Surrogate-model predictions

ML-HSE06 run on orthorhombic HfO2 in Pca2_1, Cd incorporated on the Hf sublattice complexed with a Hf vacancy (CdHf–VHf) finished: complex binding energy for neutral pair from neutral constituents (isolated defects minus complex) = 1.27 eV
ML-predicted HSE06 run on monoclinic ZrO2 in P21/c, B on Zr's site next to Zr on O's site finished: complex binding energy for B_Zr^-1 + Zr_O^+4 ⇌ (B_Zr–Zr_O)^+3 (isolated defects minus complex) = 4.03 eV
ML-predicted HSE06 run on alpha-Al2O3 in R-3c, Cl on O's site next to Li on Al's site finished: complex binding energy for Cl_O^+1 + Li_Al^-2 ⇌ (Cl_O–Li_Al)^-1 (isolated defects minus complex) = 1.76 eV
ML-predicted HSE06 run on monoclinic Ga2O3, As incorporated on the Ga sublattice complexed with F incorporated on the O sublattice (AsGa–FO) finished: complex binding energy for As_Ga^0 + F_O^+1 ⇌ (As_Ga–F_O)^+1 (isolated defects minus complex) = 0.45 eV
estimated HSE06 run on c-BAs, Al incorporated on the B sublattice complexed with an interstitial H atom (Al_B–H_i) finished: complex binding energy for Fermi energy at mid-gap (isolated defects minus complex) = 0.15 eV
ML-estimated HSE06 run on Ge, substitutional As atom complexed with an interstitial Cr atom (As_Ge–Cr_i) finished: complex binding energy for As_Ge^+1 + Cr_i^0 + e⁻ ⇌ (As_Ge–Cr_i)^0 (isolated defects minus complex) = 0.26 eV
estimated HSE06 run on Si, substitutional C atom complexed with a substitutional Sc atom (CSi–ScSi) finished: complex binding energy for C_Si^0 + Sc_Si^-1 ⇌ (C_Si–Sc_Si)^-1 (isolated defects minus complex) = 0.87 eV
ML-predicted HSE06 run on 4H-SiC in P6_3mc, Ga incorporated on the Si sublattice complexed with an interstitial N atom (Ga_Si–N_i) finished: complex binding energy for Fermi energy at mid-gap (isolated defects minus complex) = 0.25 eV